Estimated by a model fitted to DFT

| crystal | system | functional | result |
|---|---|---|---|
| monoclinic hafnium(IV) oxide | complex formed by a tantalum substitutional on hafnium and the carbon interstitial | ML-hybrid DFT (HSE06) | pair binding energy for (Ta$_{\mathrm{Hf}}$–C$_{\mathrm{i}}$)[3+] from Ta$_{\mathrm{Hf}}$[1+] + C$_{\mathrm{i}}$[2+] (isolated defects minus complex) -0.08 eV |
| corundum (aluminum(III) oxide) | complex formed by an oxygen vacancy defect and the carbon interstitial | ML-estimated hybrid DFT (HSE06) | pair binding energy for (v$_{\mathrm{O}}$–C$_{\mathrm{i}}$)[0] from v$_{\mathrm{O}}$[0] + C$_{\mathrm{i}}$[0] (isolated defects minus complex) 2.8 eV |
| 4H-carborundum | complex formed by a scandium substitutional on silicon and the nickel interstitial | ML-estimated hybrid DFT (HSE06) | pair binding energy for neutral pair from neutral constituents (isolated defects minus complex) 1.7 eV |